A fitted model's guesses for known or invented materials (not first-principles results)

ML-r2SCAN+rVV10 predicts that Al3Sc (111) deposited on HfO2 (101) (tetragonal zirconia type) (remark: this method failed a lab check) has a Young–Dupré contact angle of 103 degrees.
ML-r2SCAN+rVV10 predicts that Cr (110) deposited on fluorite-structured CeO2 (110) (remark: this method failed a lab check) has a Young–Dupré contact angle of 102 degrees.
ML-r2SCAN+rVV10 gives Hf (0001) deposited on zircon-structured YVO4 (100) (remark: this method failed a lab check) a Young–Dupré contact angle of 89 degrees.
ML-r2SCAN+rVV10 gives Ga(010) on Na2O(110) (antifluorite structure) (remark: this method failed a lab check) a Young–Dupré contact angle of 90 degrees.
ML-r2SCAN+rVV10 predicts that NiAl (110) deposited on rock salt-structured CaO (001) (remark: this method failed a lab check) has a Young–Dupré contact angle of 123 degrees.
ML-r2SCAN+rVV10 predicts that Co (0001) deposited on Si-terminated FeSi-structured CoSi (111) (remark: this method failed a lab check) has a Young–Dupré contact angle of 61 degrees.
ML-r2SCAN+rVV10 predicts that In (101) deposited on β-NaFeO2-structured MgSiN2 (010) (remark: this method failed a lab check) has a Young–Dupré contact angle of 19 degrees.
ML-r2SCAN+rVV10 predicts that V (110) deposited on β-YF3-structured YF3 (111) (remark: this method failed a lab check) has a Young–Dupré contact angle of 129 degrees.